ML estimates for known or invented materials (not calculations)

According to ML-r2SCAN+rVV10, monolayer ZrNCl on TiN(100) has an unrelaxed work of adhesion of 0.80 J/m2. At the ML-r2SCAN on a learned potential's paths level, Ra vacancy diffusion in Ra5Sb4O15 (P4mm) (ion charge: 2, path: the easiest) shows an E_m of 1.76 eV.